Estimated by a model fitted to DFT

1. TiN(001) on Na2O(111) (antifluorite structure): surrogate r²SCAN+rVV10 (remark: this method failed a lab check: a work of adhesion's change between two substrates) W$_{sep}$ 0.42 J/m2
2. hexagonal ruthenium (10$\bar{1}$1)/δ-Ni$_2$Si (100) junction: surrogate r²SCAN+rVV10 W$_{sep}$ 4.54 J/m2